ML estimates for real and hypothetical materials (not first-principles results).

[ML-HSE] Fr4Sr2In3Os3O18 (space group P2_1/c): optical permittivity ε_opt = 5.3